Within ML-HSE06, Bi2Ti3O9 in P3c1 is found to have an estimated E_gap of 3.76 eV.
Within ML-HSE06, a substitutional magnesium impurity at the strontium site in Sc2Sr3O5Se in R3m (remark: further charges may be stable) is found to have a transition level ε(0/+) measured from the VBM of 0.23 eV.
Within ML-r2SCAN+D4, the Bi2CdSe2S2(0001) surface in R-3m is found to have an ionization potential (IP) of 6.16 eV.
A substitutional aluminum impurity at the phosphorus site in CdP2 (cadmium phosphide) in P43212 was studied in an ML model of the study of a defect (r2SCAN, against HSE06's band edges) (remark: further charges may be stable), where its defect formation energy for a midgap Fermi level, minimized over the allowed atomic chemical potentials equals 2.43 eV.
Within ML-r2SCAN, CaRh6As4 (calcium rhodium arsenide) in P-6m2 is found to have a shear elastic modulus of 66 GPa.
terbium on a c-BN(110) substrate was studied in ML-r2SCAN, where its specific interfacial energy equals 1.08 J/m².
Within ML-r2SCAN, the intermetallic Ca3Ag4Rh7(100) surface in C2/m is found to have a specific surface energy of 1.31 J/m².
Ta4Au2CN in P3m1 was studied in ML-r2SCAN, where its ΔHf equals -0.57 eV atom⁻¹.